# Estimates from a network trained on simulations for real and hypothetical materials

1. MgPbV2O8 (C2/c): ML-DFT (r2SCAN) electron polaron binding energy 193 meV